Al10Cu5Ag5Se8S12 [Ama2] by ML-r²SCAN (remark: without LO-TO splitting) => maximum zone-center phonon frequency (no LO-TO splitting) 487 cm⁻¹
Rh₃K₂S₂ [R3̄m], (101̄1) facet by ML-r²SCAN => work function φ 2.80 eV
bct In, Sn as a dilute alloying solute by ML-r²SCAN => solution energy relative to the elemental solute 0.41 eV
Ca3Al2Ti3O12 [Ia-3d], (110) surface by ML-r²SCAN => IP 6.17 eV
amorphous Sn57Zr30Hf13 oxide by ML-r²SCAN (remark: a learned potential made the glass) => ε(0) 17.1
Sc12Ti2Cu9Si [P-1] by ML-r²SCAN => ħω_p 1.84 eV
BeCdSn₂As₄ [I4̄], Li-for-Be substitution (LiBe) by ML-r2SCAN+rVV10 with HSE06 band edges (remark: further charges may be stable) => transition level ε(0/-1) measured from the VBM 0.02 eV
CuHg₂BSe₄ [I4̄2m] by ML-r2SCANh => total (electronic + ionic) dielectric constant 18.8
Sc₂WO₆ [P4₂/mnm], (101) facet, from the bulk band edges by ML-r²SCAN => IP 7.06 eV
BN(0001) (P6₃/mmc)/NaH(100) (Fm3̄m) heterojunction by ML-r2SCAN+rVV10 with HSE06 band edges => ΔEv (BN relative to NaH) -1.74 eV
film of Dy(101̄0) (P6₃/mmc) on LaCuOSe(101) (P4/nmm) by ML-r2SCAN+rVV10 with HSE06 band edges (remark: this method failed a lab check; 4f levels left out) => Schottky barrier to the conduction band 0.82 eV
amorphous SiO2/HfO2 with an oxide layer of 75% Ti and 25% B by ML-r²SCAN (remark: a learned potential made the glass; this method failed a lab check; the HfO2 is largely crystalline) => Vth shift -0.097 V
amorphous Si₀.₆₁Ba₀.₃₉O₁.₆₁ by ML-r2SCAN+rVV10 (remark: a learned potential made the glass) => elastic modulus (E) 53 GPa
Be₄PaN₄ [P4/nbm] by ML-HSE => predicted electronic band gap 1.28 eV
MnScO₃ [I4/mcm] by ML-r2SCAN+U => enthalpy of formation -2.87 eV/atom
Pd2Ti3O8 [P4332], (110) surface by ML-r²SCAN => surface energy per unit area 0.89 J m-2
SnC [R3m], C vacancy (VC) by an ML model of the study of a defect (r2SCAN, against HSE06's band edges) (remark: further charges may be stable) => defect formation enthalpy at mid-gap EF under the growth conditions most favourable to the defect 1.70 eV
junction between Si and AlGaAs (Al content 6.25%) (substrate: Si₀.₅₉₃₇₅Ge₀.₄₀₆₂₅(001)) by ML-HSE06+SOC (remark: this method failed a lab check) => ΔEv (Si relative to Al₀.₀₆₂₅Ga₀.₉₃₇₅As) -0.29 eV
amorphous aluminum zirconium titanium silicon oxynitride (Al₀.₃₅Zr₀.₃₄Ti₀.₂₈Si₀.₀₃O₀.₈₀₁N₀.₆₈₃) by ML-r2SCAN with HSE06's shift (remark: a learned potential made the glass; this method failed a lab check) => predicted Tauc gap energy ET 3.24 eV
BaCa₂S₃ [Immm] by ML-r2SCAN+rVV10 (remark: without LO-TO splitting) => maximum zone-center phonon frequency (no LO-TO splitting) 275 cm⁻¹
Au(B) alloy at 550 K by ML-r²SCAN => grain-boundary segregation free energy ΔG_seg -0.25 eV
Mg₂V₂O₇(001) (P1̄)/MoS₂(0001) (R3m) heterojunction by ML-r2SCAN+rVV10 with HSE06 band edges => ΔEv (Mg₂V₂O₇ relative to MoS₂) -2.53 eV
Sr₄Mg₂RuO₄ [I4/mmm] by ML-r2SCAN+rVV10 => enthalpy of formation -2.16 eV/atom
SrMgSiO₄ [P2₁3] by ML-r²SCAN => predicted electronic band gap 4.99 eV